Learned estimates of DFT results for materials that may not exist:

an ML model of the study of a defect (r2SCAN, against HSE06's band edges) predicts that Ca-site Na (Na$_\text{Ca}$) in Ca$_3$MgSn$_2$Rh$_2$O$_{11}$ (Cm) (remark: further charges may be stable) has a defect formation energy E$_f$ (E$_F$ at midgap, most favorable chemical potentials) of -0.3 eV.